Rough figures, taken from calculations and perturbed at random

Task: estimate the approximate HSE06 result for N on Se's site next to N on Se's site in 2H-WSe2 (P63/mmc).
Answer: E_bind (Fermi energy at the valence band edge, energy cost of separating the pair) -0.04 eV

Q: What does approximate HSE06 give for B on Ga's site next to N on As's site in zinc-blende GaAs (F-43m) (remark: B_Ga–N_As(-2) has rearranged away from the named sites)?
A: The E_bind ((B_Ga-N_As)′′ from B_Ga^{×} + N_As^{×} + 2 e⁻, energy cost of separating the pair) is 0.29 eV.